Read every value below as a machine-learned estimate of what the stated method would give, not as a calculation or measurement. Some random noise has been added.

Estimated HSE06 pair binding energy (positive = bound) for neutral defects for a vacancy of O next to interstitial Mn in tetragonal SrTiO3 (I4/mcm): 1.6 eV.
The predicted separation energy per unit area (after relaxation, impurity kept on the side that minimizes the energy) for Ag(111)/SiO2(101) (α-cristobalite type) with 13.5 atoms/nm² of N between film and substrate (remark: this method failed a lab check: a work of adhesion's change between two substrates), using estimated r2SCAN+rVV10, is 0.30 J/m2.
Density functional theory with estimated r²SCAN puts the segregation energy (energy change on moving the dopant from inside the semiconductor to its most stable interface site) for a substitutional Sn atom at the interface between Ni3Si and Ge(001) (remark: an idealized interface) at -0.24 eV.
Modelling the Co–Sb complex (Co<sub>Si</sub>–Sb<sub>Si</sub>) in silicon with estimated HSE06, one finds that the pair binding energy (neutral pair from neutral constituents, > 0 is attractive) is 1.73 eV.
Estimated relaxed work of separation (cost per unit area of detaching the film, with the impurity on the more favourable face) for a film of RuAl(110) on Al2O3(100) (β-gallia type) with an amount of N equivalent to 0.44 ML at the interface (remark: not checked against measurements) (estimated r²SCAN): 0.4 J/m2.
